Within ML-DFT-r2SCAN, MnNi2Ga4 (I4/mmm, No. 139) is found to have a L* value of 75.6. Sc7Bi (Fm-3m, No. 225) was studied in ML-DFT-r2SCAN, where its L* value equals 75.8. PdCu2Be6 (I4/mmm, No. 139) was studied in ML-DFT-r2SCAN, where its L* value equals 78.1. Within ML-DFT-r2SCAN, La2ZnCuGe4Ir2 (P-4m2) is found to have a L* value of 73.5. Within ML-DFT-r2SCAN, Y2Mg2Cu (Ibam) is found to have a L* value of 83.2. Within ML-DFT-r2SCAN, CaZn6Ge6 (Immm, No. 71) is found to have a L* value of 86.0. Within ML-DFT-r2SCAN, Mg2Sc4Zn3Ga6Pt9 (Immm, No. 71) is found to have a L* value of 78.9. SrTe4P5 (Immm, No. 71) was studied in ML-r²SCAN+rVV10, where its L* value equals 80.6. Within ML-DFT-r2SCAN, Ca3La3In4Cu8 (C2/m) is found to have a L* value of 80.0. BaSrIn (R-3m, No. 166) was studied in ML-r²SCAN+rVV10, where its L* value equals 76.5. Zn8Pd2Al (C2/m, No. 12) was studied in ML-DFT-r2SCAN, where its L* value equals 88.3. Within ML-DFT-r2SCAN, Sc4NbInCo (Amm2, No. 38) is found to have a L* value of 77.8. Pd9Te (C2/m) was studied in ML-DFT-r2SCAN, where its L* value equals 84.3. Nb2MgZr2 (Cmmm, No. 65) was studied in ML-DFT-r2SCAN, where its L* value equals 81.1. Within ML-DFT-r2SCAN, TbAl2 (Imma) is found to have a L* value of 78.8. Within ML-DFT-r2SCAN, PrMnGe (Pnma, No. 62) is found to have a L* value of 73.6. Within ML-DFT-r2SCAN, VAuCo2 (P4/mmm, No. 123) is found to have a L* value of 84.2. Within ML-DFT-r2SCAN, BaCa2SrRu (P4/mmm, No. 123) is found to have a L* value of 75.9. CaNi2RuSi4 (R-3m, No. 166) was studied in ML-DFT-r2SCAN, where its L* value equals 73.4. Y8ZnAgRh (C2/m, No. 12) was studied in ML-DFT-r2SCAN, where its L* value equals 78.3. SrAlPtRh (Immm) was studied in ML-DFT-r2SCAN, where its L* value equals 77.9. face-centered cubic Th was studied in ML-DFT-r2SCAN, where its L* value equals 90.1. AgSn5 (C2/m, No. 12) was studied in ML-DFT-r2SCAN, where its L* value equals 93.1. Within ML-DFT-r2SCAN, Mg2Pd9Ti (P4/mmm) is found to have a L* value of 84.6.